crystal & space group & functional & reflectance (633 nm) [%] \\
\hline
Ag2TeSe & Cm & ML-DFT-r2SCAN & 38.1 \\
Nb5VCa6 & Cmmm & ML-DFT-r2SCAN & 56.8 \\
Sc3Mn2Cu6Sn3Ru3 & P-4m2 & ML-DFT-r2SCAN & 53.8 \\
LaScHfIr2 & I-4m2 & ML-DFT-r2SCAN & 51.0 \\